Values estimated by a neural network (not calculations)

Within ML-r2SCAN, La4ThSb5 (space group I4/m) is found to have an imaginary part of the interband dielectric function at 1.5 eV of 9.2.
Ag3 Pt4 Sb3 Sc3 Y2 (space group Pm, No. 6) was studied in ML-r2SCAN, where its imaginary part of the interband dielectric function at 1.5 eV equals 15.8.
Ga1 Mg2 Pt2 Si3 Y1 (space group Imm2, No. 44) was studied in ML-r2SCAN, where its imaginary part of the interband dielectric function at 1.5 eV equals 18.2.
Mg2 Mo1 Ru1 Te1 Ti1 Zn1 (space group P2/m, No. 10) was studied in ML-r2SCAN, where its imaginary part of the interband dielectric function at 1.5 eV equals 21.1.